According to ML-r²SCAN, Ni3GaN (Pm-3m) has a G of 69 GPa.